Calculated results with some random noise added

approximate r2SCAN run on hexagonal tungsten disulfide (#194), Pd hopping between interstitial positions, bulk 2H, charge state 0 finished: Em in the (0 0 1) plane = 0.46 eV
approximate HSE06 run on α-alumina (#167), substitutional Hf on the Al site complexed with substitutional Y on the Al site (HfAl–YAl) finished: (+1/0) charge transition level above the VBM = 6.27 eV
approximate HSE06 run on monoclinic HZO (#7), substitutional F on the O site complexed with the O vacancy (FO–VO), an ordered alloy finished: (0/−3) charge transition level above the VBM = 5.19 eV
approximate HSE06 run on cubic scandium oxide, O vacancy complexed with the O vacancy (VO–VO) finished: Eb (isolated defects minus complex) for V_O^+2 + V_O^+2 ⇌ (V_O-V_O)^+4 = -0.93 eV
approximate HSE06 run on monoclinic hafnium oxide, substitutional Mg on the Hf site complexed with substitutional Sn on the Hf site (MgHf–SnHf) finished: Eb (isolated defects minus complex) for neutral pair from neutral constituents = 0.46 eV
approximate HSE06 run on 4H-silicon carbide (#186), substitutional Ga on the Si site complexed with substitutional Ti on the Si site (GaSi–TiSi) finished: Eb (isolated defects minus complex) for neutral pair from neutral constituents = 0.18 eV
approximate HSE06 run on alpha-gallium nitride, substitutional Mg on the Ga site complexed with F in an interstitial position (Mg_Ga–F_i) (remark: Mg_Ga–F_i can rearrange into a lower defect; F_i can rearrange into a lower defect) finished: Eb (isolated defects minus complex) for neutral pair from neutral constituents = 1.85 eV
approximate HSE06 run on diamond cubic silicon (#227), substitutional In complexed with Cu in an interstitial position (In_Si–Cu_i) (remark: at or just beyond a band edge in HSE06) finished: (+1/0) charge transition level above the VBM = 0.35 eV
approximate HSE06 run on monoclinic IGZO (#10), substitutional Al on the Ga site complexed with substitutional Sn on the Ga site (AlGa–SnGa), an ordered alloy finished: Eb (isolated defects minus complex) for Al_Ga^0 + Sn_Ga^+1 ⇌ (Al_Ga-Sn_Ga)^+1 = -0.01 eV
approximate HSE06 run on α-quartz silica, substitutional As on the Si site complexed with substitutional Hf on the Si site (AsSi–HfSi) finished: Eb (isolated defects minus complex) for As_Si^+1 + Hf_Si^0 ⇌ (As_Si-Hf_Si)^+1 = 0.17 eV
approximate r2SCAN run on tetragonal titanium dioxide (#141), N hopping between interstitial positions, anatase, charge state -1 finished: Em in the (0 0 1) plane = 2.04 eV
approximate HSE06 run on monoclinic gallium oxide, substitutional Si on the Ga site complexed with an O interstitial (Si_Ga–O_i) finished: (+1/−1) charge transition level below the CBM = 1.48 eV
approximate HSE06 run on zinc-blende ZnSe (F-43m), In on Zn's site next to a vacancy of Se finished: Eb (isolated defects minus complex) for In_Zn^+1 + V_Se^0 + 2 e⁻ ⇌ (In_Zn-V_Se)^-1 = 1.99 eV
approximate HSE06 run on zinc-blende boron nitride, substitutional Be on the B site complexed with the B vacancy (BeB–VB) (remark: Be_B–v_B can rearrange into a lower defect) finished: Eb (isolated defects minus complex) for Fermi level at the valence band maximum = 0.5 eV
approximate HSE06 run on wurtzite zinc oxide, substitutional Sn on the Zn site complexed with substitutional Sn on the Zn site (SnZn–SnZn) finished: Eb (isolated defects minus complex) for Sn_Zn^+1 + Sn_Zn^+1 ⇌ (Sn_Zn-Sn_Zn)^+2 = 0.18 eV
approximate HSE06 run on cubic diamond (carbon), substitutional Si complexed with substitutional Sn (SiC–SnC) finished: Eb (isolated defects minus complex) for Si_C^0 + Sn_C^0 ⇌ (Si_C-Sn_C)^0 = -3.44 eV
approximate HSE06 run on wurtzite aluminum nitride, substitutional Li on the Al site complexed with substitutional Sc on the Al site (LiAl–ScAl) finished: Eb (isolated defects minus complex) for Li_Al^0 + Sc_Al^0 ⇌ (Li_Al-Sc_Al)^0 = 0.15 eV
approximate HSE06 run on MgO (Fm-3m), B on Mg's site next to Ti on Mg's site (remark: B_Mg–Ti_Mg can rearrange into a lower defect) finished: Eb (isolated defects minus complex) for B_Mg^-1 + Ti_Mg^0 ⇌ (B_Mg-Ti_Mg)^-1 = 0.36 eV
approximate HSE06 run on 2H-tungsten diselenide (#194), substitutional Re on the W site (ReW) (remark: the donor level of Re_W is probably too deep) finished: (+1/0) charge transition level above the VBM = 1.01 eV
approximate HSE06 run on m-zirconia, substitutional Ca on the Zr site complexed with substitutional N on the O site (CaZr–NO) (remark: Ca_Zr–N_O(-1) has rearranged away from the named sites; the host may rearrange around Ca_Zr–N_O(-1)) finished: (−1/−3) charge transition level above the VBM = 2.73 eV
approximate HSE06 run on rutile tin dioxide, substitutional Ta on the Sn site complexed with H in an interstitial position (Ta_Sn–H_i) finished: Eb (isolated defects minus complex) for Ta_Sn^+1 + H_i^+1 ⇌ (Ta_Sn-H_i)^+2 = -0.46 eV
approximate HSE06 run on Cu2O (Pn-3m), Zn on Cu's site next to interstitial H finished: Eb (isolated defects minus complex) for Zn_Cu^+1 + H_i^+1 ⇌ (Zn_Cu-H_i)^+2 = -0.65 eV
approximate HSE06 run on cubic yttrium oxide, H in an interstitial position complexed with H in an interstitial position (H_i–H_i) finished: Eb (isolated defects minus complex) for neutral pair from neutral constituents = 3.42 eV
approximate HSE06 run on rutile germanium dioxide (#136), substitutional F on the O site complexed with the Ge vacancy (FO–VGe) (remark: F_O–v_Ge can rearrange into a lower defect; v_Ge can rearrange into a lower defect) finished: Eb (isolated defects minus complex) for F_O^+1 + V_Ge^-3 ⇌ (F_O-V_Ge)^-2 = 2.52 eV
approximate HSE06 run on bixbyite In2O3 (Ia-3), vacancy of In next to a vacancy of O (remark: the host may rearrange around v_In–v_O(+2)) finished: (+2/−1) charge transition level above the VBM = 2.08 eV
approximate HSE06 run on sinoite (disilicon dinitride oxide), substitutional B on the Si site complexed with H in an interstitial position (B_Si–H_i) finished: Eb (isolated defects minus complex) for neutral pair from neutral constituents = 4.96 eV
approximate HSE06 run on cubic aluminum arsenide (#216), migration of the P_As–V_As pair, zinc-blende, charge state +1 (remark: The lowest form's or the saddle's largest moves, in the smaller cell and then in HSE06, add up to over 0.8 Å, so HSE06's value is less sure) finished: migration barrier for 3D diffusion = 2.49 eV
approximate r2SCAN run on tetragonal zirconium silicate (#141), Ga hopping between interstitial positions, zircon-type, charge state +3 finished: Em along [0 0 1] = 0.04 eV